1. non-crystalline ZnO-SrO (26 mol% SrO, balance ZnO): ML-r2SCAN meta-GGA (remark: a learned potential made the glass) static k value 12
2. non-crystalline Al0.62Hf0.26Si0.12O1.54N0.1: ML-r2SCAN meta-GGA (remark: a learned potential made the glass) static k value 11
3. non-crystalline Ga2O3/In2O3-doped BaO (9 mol% Ga2O3 and 4 mol% In2O3): ML-r2SCAN meta-GGA (remark: a learned potential made the glass) static k value 17
4. non-crystalline Y2O3-TiO2-Al2O3-La2O3 (36.2 mol% Y2O3, 10 mol% Al2O3 and 7.7 mol% La2O3, balance TiO2): ML-r2SCAN meta-GGA (remark: a learned potential made the glass) static k value 20